Surrogate-model predictions

ML-HSE06 gives Zn on Si's site next to interstitial Li in 3C-SiC a binding energy for E_F pinned at the conduction band's bottom of 1.52 eV.
ML-HSE06 predicts that Zr on Hf's site next to interstitial Mn in monoclinic HfO2 has a fixed-charge binding energy (q = +1) of 0.08 eV.
ML-predicted HSE06 predicts that Ca on Al's site next to Hf on Al's site in α-Al2O3 (remark: shallow levels aren't counted) has a -1/-2 ionization level above the VBM of 7.75 eV.